Estimates for ideal, clean interfaces

Calculations on cubic GaSb (111)A/tetragonal TlInTe2 (100) with ML-predicted r2SCAN+rVV10 yield a work of separation of 0.5 J/m². With ML-predicted r2SCAN+rVV10, we obtain for bcc W (100)/cubic TlBr (110) (remark: this method failed a lab check: work of separation) a work of separation of 1.5 J/m². With ML-predicted r2SCAN+rVV10, we obtain for Chevrel-phase Mo3Te4 (10-11)/monoclinic Nb2Se3 (10-1) a work of separation of 0.4 J/m². With ML-predicted r2SCAN+rVV10, we obtain for cubic ScAl3 (111)/orthorhombic LaGaO3 (110) (remark: this method failed a lab check: work of separation) a work of separation of 1.4 J/m². With ML-predicted r2SCAN+rVV10, we obtain for bcc W (110)/trigonal HfTe2 (0001) a work of separation of 1.2 J/m². Calculations on 1T-PdTe2 (0001)/tetragonal SrWO4 (101) with ML-predicted r2SCAN+rVV10 (remark: this method failed a lab check: work of separation) yield a work of separation of 0.3 J/m². With ML-predicted r2SCAN+rVV10, we obtain for L12 ThRh3 (110)/trigonal ZrTe2 (0001) a work of separation of 2 J/m². Calculations on trigonal Sm2O2S (0001)/trigonal SnSe2 (0001) with ML-predicted r2SCAN+rVV10 yield a work of separation of 0.5 J/m². Calculations on cubic Y2Ti2O7 (100)/tetragonal HfO2 (001) with ML-predicted r2SCAN+rVV10 yield a work of separation of 2.1 J/m². With ML-predicted r2SCAN+rVV10, we obtain for CeO2 (111) (fluorite type) covered by Sc (0001) (remark: this method failed a lab check: a work of adhesion's change between two substrates) a work of separation of 3.5 J/m². With ML-predicted r2SCAN+rVV10, we obtain for L12 VIr3 (110)/orthorhombic MgSiN2 (010) (remark: this method failed a lab check: work of separation) a work of separation of 2.6 J/m². Calculations on HfO2 (101) (tetragonal zirconia structure) covered by La (111) with ML-predicted r2SCAN+rVV10 (remark: this method failed a lab check: a work of adhesion's change between two substrates) yield a work of separation of 1.5 J/m². With ML-predicted r2SCAN+rVV10, we obtain for P42/mmc PtS(001) on R-3m SrZrN2(10-14) a work of separation of 1 J/m². Calculations on LiNbO3 (11−20) (lithium niobate type) covered by Fe (110) with ML-predicted r2SCAN+rVV10 (remark: this method failed a lab check: a work of adhesion's change between two substrates) yield a work of separation of 1.5 J/m². Calculations on tetragonal TaMoN (001)/cubic YZn (110) with ML-predicted r2SCAN+rVV10 yield a work of separation of 2.2 J/m². With ML-predicted r2SCAN+rVV10, we obtain for tetragonal Ir3Si (001)/cubic DyH2 (110) a work of separation of 3.4 J/m². Calculations on cubic DyH2 (111)/cubic ZnS (111)A with ML-predicted r2SCAN+rVV10 (remark: this method failed a lab check: work of separation) yield a work of separation of 1.3 J/m². With ML-predicted r2SCAN+rVV10, we obtain for 413 MAX phase AlTi4N3 (0001)/FeB-type ZrGe (010) a work of separation of 3.7 J/m². Calculations on tetragonal InGaP2 (112) [zincblende (110)]/orthorhombic LaGaO3 (100) with ML-predicted r2SCAN+rVV10 yield a work of separation of 1.5 J/m². Calculations on I4/mmm MoSi2(001) on R-3m Bi3Se4(0001) with ML-predicted r2SCAN+rVV10 yield a work of separation of 1.5 J/m². Calculations on P63/mmc Zr(10-10) on Pnma Ru4Si3(001) with ML-predicted r2SCAN+rVV10 yield a work of separation of 4.6 J/m². With ML-predicted r2SCAN+rVV10, we obtain for B2 ErMg (110)/CsCl-type NdCd (111) a work of separation of 2 J/m². With ML-predicted r2SCAN+rVV10, we obtain for tetragonal CaMoO4 (001)/rhombohedral InF3 (10-14) a work of separation of 1.2 J/m². Calculations on tetragonal PrOBr (001)/orthorhombic KO (111) with ML-predicted r2SCAN+rVV10 yield a work of separation of 0.2 J/m². With ML-predicted r2SCAN+rVV10, we obtain for P-3m1 HfTe2(0001) on Cmc21 Cs2S3(110) (remark: this method failed a lab check: work of separation) a work of separation of 0.3 J/m². With ML-predicted r2SCAN+rVV10, we obtain for rhombohedral Y2C (0001)/SiC (111)A (F-43m) (remark: this method failed a lab check: work of separation) a work of separation of 3.5 J/m². Calculations on tetragonal MnAl (001)/tetragonal TiAlN2 (110) [rock salt (100)] with ML-predicted r2SCAN+rVV10 yield a work of separation of 2.3 J/m². Calculations on cubic BaNbO3 (111)/cubic SrMg (111) with ML-predicted r2SCAN+rVV10 yield a work of separation of 2.1 J/m². With ML-predicted r2SCAN+rVV10, we obtain for hexagonal AuSn (0001)/cubic YB6 (111) a work of separation of 1.6 J/m². Calculations on L12 VRh3 (111)/cubic Cu3Au (100) with ML-predicted r2SCAN+rVV10 yield a work of separation of 4 J/m². Calculations on B-ended ScB2 (0001) (aluminium diboride type) covered by Ir (001) with ML-predicted r2SCAN+rVV10 (remark: this method has passed no lab check, and failed one on pairs that react) yield a work of separation of 5.9 J/m². Calculations on I4/mmm TiAl3(101) on P-3m1 Sm2O2S(01-11) with ML-predicted r2SCAN+rVV10 (remark: this method failed a lab check: work of separation) yield a work of separation of 1.5 J/m².